Formula & Symmetry & Theory & Result \\
\hline
Mg4 Tc1 Y1 & #51 & ML-r2SCAN & interband contribution to ε_2 at 5 eV 4.26 \\
Fe1 O13 Sc5 Zr2 & #62 & ML-r2SCAN & lowest energy among non-FM spin configurations, referenced to FM -34 meV per magnetic atom \\
Zr2VAgAl & P4/mmm & ML-r2SCAN & interconnect figure of merit ρλ 25.0 ×10⁻¹⁶ Ω m² \\
YTaO4 & P2/c & ML-r2SCAN & lattice contribution to the static dielectric constant 11.5 \\
junction between InxAl1−xAs (x = 0.75) and ZnxCd1−xSe (x = 0.5), coherently strained to (001)-oriented InAs & - & ML-HSE06 with spin–orbit coupling & predicted band gap of Zn0.5Cd0.5Se 1.46 eV \\
Cs1 Mg2 Rb1 Sb2 & #99 & ML-r2SCAN+rVV10 & electron mass m* in the basal (ab) plane 0.247 m_e \\
Br10 Cu2 Ru3 Se3 Tl3 & #156 & ML-r2SCAN+rVV10 & net magnetization 0.017 T \\
Ga1 P1 Zr2 & #11 & ML-r2SCAN & unscreened free-carrier plasma energy ħω_p 3.03 eV \\